Surrogate-model predictions for known or invented materials (not calculations).

monoclinic TaSb₂(101̄)/cubic YN(100) interface / ML-r2SCAN+rVV10 (remark: this method failed a lab check) / work of separation 0.68 J/m²
P63/mmc Co(0001) on I4/mmm Ca4Sb2O(001) / ML-r2SCAN+rVV10 (remark: this method failed a lab check) / work of separation 1.47 J/m²